Output of a DFT surrogate for real and hypothetical materials (not calculations)

* MoO7SeZn2 in P21: ML-r2SCAN meta-GGA effective mass (holes) 6.6 m0